Machine-learning estimates, not calculations

B4 ZnO, single Na interstitial paired with Fe occupying one Zn site at nearest-neighbour distance / ML-predicted HSE06 (remark: shallow levels aren't counted) / energy of the +2/+1 transition above the valence band top 1.19 eV